A fitted model's guesses for possibly hypothetical materials

With ML-r²SCAN+rVV10 with HSE06 band edges, we obtain for Pm-3m TmTl(110) on F-43m GaSb(100) (remark: this method failed a lab check; 4f levels left out) an electron barrier of 0.50 eV. Calculations on the a-HfO$_{2}$/crystalline HfWN$_{2}$ interface, interfacial oxygen 2 nm⁻² with ML-DFT-r2SCAN (remark: a learned potential made the glass; this method failed a lab check) yield an effective work function of 4.05 eV. With ML-DFT-r2SCAN, we obtain for Yb3Nb5V3N9 (P-4m2) a formation energy of -1.37 eV/atom. With ML-r²SCAN+rVV10, we obtain for CoCr$_{2}$O$_{4}$(110)/Ag(111), coincidence cell 2 (remark: this method failed a lab check) a work of separation of 1.22 J/m².